Estimated by a model fitted to DFT

formula & method & remark & separation work [J/m²] \\
\hline
Fm-3m CeO2(111) on Cmc21 Rb2S3(110) & ML-r2SCAN+rVV10 & - & 0.39 \\
SiTe$_2$(0001) [P$\bar{3}$m1] on a CaMg$_2$As$_2$(0001) [P$\bar{3}$m1] substrate & ML-r2SCAN+rVV10 & this method failed a lab check: work of separation & 0.52 \\
Co$_2$Si(101) [Pnma] on a Bi$_2$Te$_2$S(0001) [R$\bar{3}$m] substrate & ML-r2SCAN+rVV10 & this method failed a lab check: work of separation & 1.43 \\
Ag$_2$F(10$\bar{1}$0) [P$\bar{3}$m1] on an InSb(100) [F$\bar{4}$3m] substrate & ML-r2SCAN+rVV10 & this method failed a lab check: work of separation & 1.13 \\